Calculated results with some random noise added

Within approximate HSE06, the Al_Zn-F_i complex in crystalline InGaZnO4, with Ga and Zn ordered in rows (remark: F_i can rearrange into a lower defect) is found to have an association energy for Al_Zn(+1) + F_i(-1) → Al_Zn–F_i(0) of 1.01 eV.